Estimates for ideal, clean interfaces

{"compound": "F-43m ZnS(110) on R-3c PrAlO3(11-20)", "method": "estimated r2SCAN+rVV10", "work of separation [J/m^2]": 1.21}
{"compound": "Pm-3m HoRh(100) on Cmc21 Ca3Ti2O7(100)", "method": "estimated r2SCAN+rVV10", "remark": "this method failed a lab check: work of separation", "work of separation [J/m^2]": 1.66}
{"compound": "ScS (100) (Fm-3m) on top of RuO2 (100) (P42/mnm)", "method": "estimated r2SCAN+rVV10", "work of separation [J/m^2]": 3.11}
{"compound": "Cu2CdSiTe4 (103) (I-42m) on top of AlNbO4 (001) (C2/m)", "method": "estimated r2SCAN+rVV10", "work of separation [J/m^2]": 0.34}
{"compound": "NbP (103) (I41md) on top of Ir3Si (101) (I4/mcm)", "method": "estimated r2SCAN+rVV10", "work of separation [J/m^2]": 3.71}
{"compound": "CrO2 (100) (P42/mnm) on top of CrN (100) (Fm-3m)", "method": "estimated r2SCAN+rVV10", "remark": "this method failed a lab check: work of separation", "work of separation [J/m^2]": 1.83}
{"compound": "YbHg (110) (Pm-3m) on top of W (110) (Im-3m)", "method": "estimated r2SCAN+rVV10", "work of separation [J/m^2]": 2.93}
{"compound": "RhSi (100) (P213) on top of TaSb2 (10-1) (C2/m)", "method": "estimated r2SCAN+rVV10", "work of separation [J/m^2]": 1.34}
{"compound": "TiGe2 (111) (Fddd) on top of Pt (111) (Fm-3m)", "method": "estimated r2SCAN+rVV10", "work of separation [J/m^2]": 3.44}
{"compound": "C2/m Sr2Ru3O10(100) on P4/mmm MnPt(101)", "method": "estimated r2SCAN+rVV10", "work of separation [J/m^2]": 2.2}
{"compound": "R-3m Bi(01-15) on F-43m GaN(110)", "method": "estimated r2SCAN+rVV10", "remark": "this method failed a lab check: work of separation", "work of separation [J/m^2]": 0.71}
{"compound": "Ibam Ba2ZnSb2(110) on P42/mnm TiO2(110)", "method": "estimated r2SCAN+rVV10", "work of separation [J/m^2]": 0.78}
{"compound": "Li (110) (Im-3m) on top of Fe4N (111) (Pm-3m)", "method": "estimated r2SCAN+rVV10", "work of separation [J/m^2]": 2.34}
{"compound": "RuAl (111) (Pm-3m) on top of ScB2 (0001) (P6/mmm)", "method": "estimated r2SCAN+rVV10", "work of separation [J/m^2]": 5.43}
{"compound": "Fm-3m Cu(110) on I-42m Ag2ZnSnS4(103)", "method": "estimated r2SCAN+rVV10", "remark": "this method failed a lab check: work of separation", "work of separation [J/m^2]": 1.79}
{"compound": "Sb2Se3 (101) (Pnma) on top of KHoS2 (10-14) (R-3m)", "method": "estimated r2SCAN+rVV10", "work of separation [J/m^2]": 0.35}